ML estimates for real and hypothetical materials (not first-principles results)

With ML-r2SCAN+rVV10, we obtain for Sr3Bi2Te2S4 in R-3m a CBM effective mass of 0.27 m0.
With ML-r²SCAN, we obtain for the Br impurity in Pt at T = 800 K a GB segregation free energy of -0.9 eV.
With an ML model of the study of adsorption in HSE06+D4 (starting from r2SCAN+rVV10's structures), we obtain for a CrMnRuSi(331) slab in F-43m a ΔE_ads(CO) at the HSE06-D4 level of -2.2 eV.
Calculations on Se46Ag28B26 glass with ML-r2SCAN with HSE06's shift (remark: a learned potential made the glass; this method failed a lab check) yield an estimated Tauc gap of 1.8 eV.
With ML-r²SCAN, we obtain for SrMnAs in P-6m2 a Drude plasma energy ħΩ_p of 1.5 eV.
With ML-r²SCAN, we obtain for neutral V(Ni) in Ni9Ir2Zn in P-3m1 (nickel-rich environment) a formation energy E_f of 1.2 eV.
With an ML model of a learned potential, we obtain for Se71Ge16As13 glass a mass density ρm of 4.0 g/cm3.
With ML-r2SCAN+rVV10, we obtain for CuAl2SiTe6 in P2/m an estimated band gap of 0.0 eV.
Calculations on Sc2TiS3 in P63/mmc with ML-r²SCAN yield a Drude plasma energy ħΩ_p of 2.0 eV.
With ML-r²SCAN, we obtain for the a-HfSiO4/MgSi interface (remark: a learned potential made the glass) a work per unit area to separate the interface without relaxation of 1.7 J/m2.
Calculations on tetragonal MgF2(100)/tetragonal LaCuOSe(101) with ML-r2SCAN+rVV10 with HSE06 band edges yield a valence band offset of MgF2 with respect to LaCuOSe of -6.2 eV.
Calculations on 1L-h-BN/Ti3C2Cl2 with ML-r2SCAN+rVV10 yield an energy per unit area to separate the interface into unrelaxed slabs of 0.3 J/m2.
With ML-r2SCANh, we obtain for Ca6ThO8 in Fm-3m a static dielectric constant ε0 of 14.
With ML-r2SCAN+rVV10, we obtain for La0.91Al0.09O1.5 glass (remark: a learned potential made the glass) an E-modulus of 79 GPa.
With an ML model of a learned potential, we obtain for S65As17Ge11Sb7 glass a mass density ρm of 2.9 g/cm3.
Calculations on the AlSb(001)/HfGa2 interface with ML-r2SCAN with HSE06 band edges (remark: this method failed a lab check) yield a ΦBn of 0.9 eV.